crystal & theory & remark & work of adhesion [J/m2] \\
\hline
Bi$_{2}$Se$_{3}$ homobilayer & ML-r²SCAN+rVV10 & this method failed a lab check & 0.29 \\